Crystal & Method & Valence offset (film less substrate) [eV] \\
\hline
t-HfO2(101)/sulvanite-type Cu3TaTe4(100) interface & ML-r²SCAN+rVV10 with HSE06 band edges & -3.4 \\